# Properties predicted by machine learning (not simulated directly)

According to ML-r2SCAN+rVV10 with HSE06 band edges, a chlorine-on-sulfur substitution in Mg3S2Se in Cc, monoclinic (remark: further charges may be stable) has a trap level Et − Ev (+1/0) of 3.91 eV.
According to ML-DD-RSH-CAM, an oxygen-site vacancy in lutetium tantalate (LuTaO4) in Pnc2, orthorhombic (remark: further charges may be stable) has a trap level Et − Ev (+1/0) of 5.00 eV.
According to ML-r2SCAN+rVV10 with HSE06 band edges, Mn on Zn's site in Cu2ZnGeTe3S in Cm (remark: further charges may be stable) has a trap level Et − Ev (+1/0) of 0.01 eV.
According to ML-HSE06 hybrid DFT, a fluorine-site vacancy in C18H6F10 in P-1, triclinic (remark: further charges may be stable) has a trap level Et − Ev (+1/0) of 0.84 eV.